Estimates, from a fitted model

Product: K2SnSe3
ML-estimated band-gap energy: 1.7 eV
Figure 3. Structure of TcH4S4N [No. 88], whose ML-estimated highest phonon frequency is 2402 cm⁻¹.
At ambient conditions the ML-estimated average volume per atom of Li6LuB3Se9 is 19.08 Å³.
Per our discussion, Rb0.5K1.5PbO3 has an ML-estimated forbidden gap of 2.4 eV.